Y2S3 [No. 166], P_S center | ML-DFT-HSE06 (remark: further charges may be stable) | transition level above valence band (+1/0) 1.01 eV